Machine-learning estimates, not calculations

With ML-predicted r²SCAN+rVV10, we obtain for Pm-3m PaIr3(110) on R-3m Ba3As2O8(01-12) (remark: this method failed a lab check: work of separation) a work of separation of 1.79 J/m².
With ML-predicted r²SCAN+rVV10, we obtain for the hcp Os(10-11)/fcc Pd(100) interface a work of separation of 5.07 J/m².